Machine-learning estimates, not calculations

{"formula": "ZnTe", "sg": "#216", "case": "Sn diffusing interstitially, zinc-blende, doubly negative", "xc": "surrogate r2SCAN", "migration barrier [eV]": 1.05}